About these data: all values are estimated by a machine-learned model of the named method and are neither calculated nor measured. Some random noise has been added.

System: Ge on a host lattice site at the buried interface of PtSn2-covered Si(100) (remark: an idealized interface); functional: ML-r²SCAN; minimum segregation energy (interface minus semiconductor interior, at the most favourable site): -0.3 eV.
Going by ML-r²SCAN, the segregation energy for a single C atom replacing Ge at the plane of contact between Bi and Ge(111) (remark: an idealized interface) should be -0.2 eV.
For the B interstitial located at the Ge(110)/Zr5Si3 (Mn5Si3 type) boundary (remark: an idealized interface), the bulk-to-interface transfer energy (dopant energy at the best interface site minus that in the semiconductor) at the ML-r²SCAN level of theory is -4.47 eV.
The ML-r²SCAN best-site segregation energy (interface minus semiconductor interior) for a single Mn interstitial placed at the Mo (bcc)-on-Si(111) interface (remark: an idealized interface) is -2.1 eV.
The ML-r²SCAN number for the interfacial segregation energy (energy at the preferred interface site, taking the semiconductor interior as zero) of the Bi_Si substitutional defect where W5Si3 meets Si(111) (remark: an idealized interface) is about -0.8 eV.
For the IrSi/SiGe(110) heterointerface hosting substitutional In (remark: an idealized interface), the ML-r²SCAN interface segregation energy (referenced to the dopant inside the semiconductor, negative if the best interface site attracts it) is -0.6 eV.
The short answer is that the ML-r²SCAN segregation energy per dopant atom for one Cu atom in an interstitial position at the MgGa2/Si(111) interface (remark: an idealized interface) is -1.4 eV.
Note that the ML-r²SCAN segregation energy (best interface site versus semiconductor bulk, negative values favour pile-up) for Se substituting for Si at an interface site in the Pt2Ge/Si(100) stack (remark: an idealized interface) is -2.2 eV.
We report the ML-r²SCAN interface segregation energy for C occupying one Si site located at the Si(110)/Ta3Au boundary (remark: an idealized interface) as -1.9 eV.
For Sr5Ge3 on Ge(110) with H at an interstitial site at the interface (remark: an idealized interface), ML-r²SCAN gives the interfacial dopant segregation energy as -0.97 eV.
In ML-r²SCAN, the best-site segregation energy (interface minus semiconductor interior) associated with an extra Sc atom between lattice sites at the interface of Si3Ge(001) with an overlayer of amorphous Al2O3 (remark: an idealized interface; a learned potential made the glass) is -4.3 eV.
The entry for the H_i defect at the interface that Ge(100) forms with ScCu2Ga (relaxed from COD 1524876) (remark: an idealized interface) records the ML-r²SCAN dopant segregation energy (positive if the dopant prefers the semiconductor interior to every interface site) as -1.04 eV.
Our ML-r²SCAN estimate of the best-site segregation energy for the Se_Si substitutional defect at the buried interface of Y5Ge3 (Mn5Si3 type)-covered Si(111) (remark: an idealized interface) is -3.08 eV.
Using ML-r²SCAN, we find that the interfacial dopant segregation energy for the Ga-on-Ge substitution in the interfacial region of Sr5Ge3/Ge(110) (remark: an idealized interface) is about -0.24 eV.
Applied to the Mg-on-Si substitution at an interface site in the YIn/Si(111) stack (remark: an idealized interface), ML-r²SCAN gives the segregation energy (best interface site versus semiconductor bulk, negative values favour pile-up) as -2.5 eV.
The value we adopt for the ML-r²SCAN minimum segregation energy (interface minus semiconductor interior, at the most favourable site) of a single Te atom replacing Si sitting between the amorphous Al2Hf2O7 film and the Si(100) surface (remark: an idealized interface; a learned potential made the glass) is about -0.9 eV.
The ML-r²SCAN data give the segregation energy per dopant atom for an interstitial Cr atom at the interface of CuAl on Si(100) (remark: an idealized interface) as about -1.9 eV.
